# Surrogate-model predictions for materials that may not exist

hexagonal Ti₅Si₃ (10-10)/cubic SnF₃ (100) Schottky contact | ML-r2SCAN+rVV10 with HSE06 band edges (remark: this method failed a lab check) | n-type Schottky barrier 0.77 eV